Properties predicted by machine learning for possibly hypothetical materials (not first-principles results):

Co4Ir5 (space group I4/mmm) was studied in ML-DFT-r2SCAN, where its bulk modulus B equals 273 GPa.
Within ML-DFT-r2SCAN, Eu2Lu2Ti3O12 (space group I-4m2) is found to have a bulk modulus B of 183 GPa.
Within ML-r2SCAN+U, MnNb2Zn6Bi2O16 (space group C2) is found to have a bulk modulus B of 123 GPa.
Within ML-r2SCAN+rVV10, NaY2PS2 (space group P-3m1) is found to have a bulk modulus B of 62 GPa.
Within ML-DFT-r2SCAN, YPdSn (space group P63/mmc) is found to have a bulk modulus B of 95 GPa.
TiOs (space group Pm-3m) was studied in ML-DFT-r2SCAN, where its bulk modulus B equals 267 GPa.
Within ML-r2SCAN+rVV10, Pd3As2Se (space group C2/m) is found to have a bulk modulus B of 117 GPa.
Hf3Sn2IrO12 (space group Imma) was studied in ML-DFT-r2SCAN, where its bulk modulus B equals 220 GPa.
Ti2Mn2SnPbO12 (space group C2/c) was studied in ML-r2SCAN+U, where its bulk modulus B equals 198 GPa.
Co4PdGa5 (space group P4/mmm) was studied in ML-DFT-r2SCAN, where its bulk modulus B equals 175 GPa.
Within ML-DFT-r2SCAN, Rb3Na15Be2Rh7F50 (space group P-31m) is found to have a bulk modulus B of 37.3 GPa.
Ca15Ga12Co2Ir (space group R3m) was studied in ML-DFT-r2SCAN, where its bulk modulus B equals 40.2 GPa.
Mn5PtSb3 (space group P-62m) was studied in ML-DFT-r2SCAN, where its bulk modulus B equals 77 GPa.
Within ML-r2SCAN+rVV10, CsLa3Sc3C10 (space group P-1) is found to have a bulk modulus B of 63 GPa.
Within ML-DFT-r2SCAN, LaPtAl4Sb2 (space group R-3m) is found to have a bulk modulus B of 78 GPa.
NaLiRuF6 (space group C2/c) was studied in ML-DFT-r2SCAN, where its bulk modulus B equals 38.9 GPa.
PmVHgC (space group P63mc) was studied in ML-DFT-r2SCAN, where its bulk modulus B equals 99 GPa.
Within ML-DFT-r2SCAN, Mg2H3F (space group Cmcm) is found to have a bulk modulus B of 54 GPa.
Within ML-r2SCAN+rVV10, Ag3LaSe3 (space group R3c) is found to have a bulk modulus B of 57 GPa.
Within ML-r2SCAN+rVV10, Y4HgTeAs3Se (space group P-4m2) is found to have a bulk modulus B of 74 GPa.
Pd7Sb (space group P21/m) was studied in ML-DFT-r2SCAN, where its bulk modulus B equals 171 GPa.
Within ML-r2SCAN+rVV10, LiBaSbS3 (space group Pbam) is found to have a bulk modulus B of 33.5 GPa.
Te5Se8 (space group F-43m) was studied in ML-DFT-r2SCAN, where its bulk modulus B equals 21.6 GPa.
Zr6TaBi3Se4S (space group F-43m) was studied in ML-r2SCAN+rVV10, where its bulk modulus B equals 94 GPa.